Estimates, from a fitted model

For each compound: ML-estimated static dielectric constant; ML-estimated volume per atom [Å³]
In₁.₉₈Zn₀.₀₂O₃ 11.2 12.8
SbSF 46.8 21
TiZn₂Ni₂O₆ 15.2 10.3
ZnTeMoS₆ 13.5 23
SbV3O9 12.3 13.1
MgGe₂O₅ 9.7 10.5
TaSiAgO₅ 26.1 12.5
ZnTi₀.₃Sn₀.₇O₃ 23.7 11.1
LuMn₂O₄ 14.2 11.8
K₃Si(OH)S₃·H₂O 6.5 18.9
K₂Li₃InS₄ (No. 58) 9.0 22
SnC 12.7 15.8
Ba3Sc2H2O5 18.0 15.7
Ba₆LaV₅O₂₀ 11.9 16.3
Bi₁.₉Nb₀.₁TeO₅ (No. 39) 36.4 16.1
Ru₂N₂O 17.8 10.6